Predictions of a model fitted to DFT for materials that may not exist

Calculations on NiAs on BP(001) with ML-r2SCAN meta-GGA yield an interfacial energy γ of 1.01 J m-2.

Calculations on CdS(10-10) contacted by ZrNi with ML-r2SCAN meta-GGA yield an interfacial energy γ of -0.79 J m-2.